Estimates, from a fitted model

Thanks — so CaZn₉Ge₆SnO₂₄ has an ML-estimated highest optical phonon frequency of 820 cm⁻¹, right?
Furthermore, CuPdO₃ exhibits an ML-estimated heat of formation of -0.52 eV/atom.
The tabulated ML-estimated band-gap energy of Ba₃LaP₃O₁₂ is 7.25 eV.
The ML-estimated lattice constant a of Sr₂Zn₃Ag₉P₇ (P-6, hexagonal) lies near 9.5 Angstrom.
Similarly, the ML-estimated atomic volume of La₃CoGeS₇ is 22.6 Å³.
fwiw the ML-estimated energy gap of KTaS3 is 1.16 eV
Cd2SnSiP4 (room temperature) — ML-estimated band gap: 1.9 electron-volts
NiBr is known to have a room-temperature ML-estimated high-frequency relative permittivity of 5.1.
IIRC the ML-estimated E_g of RbMgP is around 2.01 eV.
ML-estimated enthalpy of formation of SbBr₂N [P-1, triclinic] at 300 K: -0.19 eV/atom
Just to confirm, the room-temperature ML-estimated formation energy of PbH₂TeO₅ is -1.1 eV/atom.
Co₀.₈Fe₀.₂B₄ is known to have a room-temperature ML-estimated resistivity of 40 μΩ cm.
Mg₁.₉Zn₀.₁Si₀.₇₉Sn₀.₂Sb₀.₀₁ -> ML-estimated transverse sound velocity: 4.3 km/s
Nd₂ReSi₂Ni₄Sn₄'s ML-estimated linear thermal expansion coefficient is 14 10⁻⁶/K.
Bi₁.₉₅Sb₀.₀₅Pt has a room-temperature ML-estimated Vickers hardness of 444 HV.
entry: C₆O₆Ru₂Se | ML-estimated static dielectric constant | 6.0